Output of a DFT surrogate for possibly hypothetical materials

[ML-r2SCAN meta-GGA] Cu2PtSe4 (Imma): elastic shear modulus = 24.6 GPa
[ML-r2SCAN meta-GGA] NiPd3Pt12 (No. 188), platinum–palladium anti-site defect pair, charge: 0: formation energy of a pair of neighbouring anti-site defects = -0.06 eV
[ML-r2SCAN+rVV10] Sr8Mg3TiGa4 (Cmcm): bulk elastic modulus = 27.4 GPa
[ML-r2SCAN+rVV10] AsSY (No. 11): bulk elastic modulus = 89 GPa
[ML-r2SCAN meta-GGA] CaMg6Zr (No. 187): estimated band gap E_g = 0.00 eV
[ML-DD-RSH-CAM with spin-orbit coupling] Hg3Rb2Te8Zn (No. 7): estimated band gap E_g = 1.35 eV
[ML-r2SCAN with HSE06's shift] amorphous Zn46Mg32In12Al10 oxide (remark: a learned potential made the glass; this method failed a lab check): estimated optical band gap (Tauc) = 2.79 eV
[ML-r2SCAN meta-GGA] crystalline HfTi gate electrode on a-Al2O3 (remark: a learned potential made the glass; this method failed a lab check): effective work function = 3.60 eV
[ML-r2SCAN+rVV10] cubic Li2S(111) on tetragonal Ba4As2O(001) (remark: this method failed a lab check): ideal work of separation (W_sep) = 0.57 J m-2
[ML-r2SCAN with HSE06's shift] a-Al2O3-HfO2-TiO2 (35.1 mol% Al2O3 and 28.4 mol% TiO2, balance HfO2) (remark: a learned potential made the glass; this method failed a lab check): estimated optical band gap (Tauc) = 4.35 eV
[ML-r2SCAN meta-GGA] Pb3Zr gate electrode on a-HfO2 (remark: a learned potential made the glass): work of adhesion W_ad for rigid separation = 0.92 J m-2
[ML-r2SCAN+U and HSE06] RaBeF4 (Cmc21): static dielectric constant = 8.6